ML-r²SCAN gives HfZr<sub>2</sub>NiZn<sub>2</sub>Al<sub>3</sub> (space group Imm2, no. 44) an elastic constant (C11) of 218 GPa. ML-r²SCAN predicts that lanthanum pyrosilicate (La<sub>2</sub>Si<sub>2</sub>O<sub>7</sub>) (space group C2/m, no. 12) has an elastic constant (C11) of 201 GPa. ML-r²SCAN+U predicts that Ag<sub>2</sub>CoIO<sub>6</sub> (space group R3, no. 146) has an elastic constant (C11) of 199 GPa. ML-r²SCAN predicts that Hg<sub>2</sub>Be<sub>9</sub>Te<sub>9</sub> (space group P3m1, no. 156) has an elastic constant (C11) of 109 GPa. ML-r²SCAN gives YNi<sub>3</sub> (space group I4/mmm, no. 139) an elastic constant (C11) of 201 GPa. ML-r²SCAN predicts that calcium digermanide (CaGe<sub>2</sub>) (space group Fddd, no. 70) has an elastic constant (C11) of 96 GPa. ML-r²SCAN predicts that La2Pd3AgAs4 (space group C2/c) has an elastic constant (C11) of 148 GPa. ML-r²SCAN gives MgInAu6 (space group P4/mmm) an elastic constant (C11) of 149 GPa.